Formula & Symmetry & Method & Intraband plasma frequency [eV] \\
\hline
Ga1 Mg2 Pt1 Sr1 & P4/mmm, tetragonal & ML-r2SCAN meta-GGA & 3.66 \\